Estimates, from a fitted model

The ML-estimated elastic stiffness constant C12 of Na3Sr5As3H4 is 15.5 GPa at ambient temperature.